# ML estimates for possibly hypothetical materials (not calculations)

Formula & Symmetry & Theory & Result \\
\hline
europium manganese arsenide (EuMn2As2) & P-3m1 & ML-r2SCAN meta-GGA & phonon-limited resistivity at 300 K 62 μΩ cm \\
Zn11H6Ca2N6O & Ima2 & ML-r²SCAN+rVV10 & electron effective mass 0.29 electron masses \\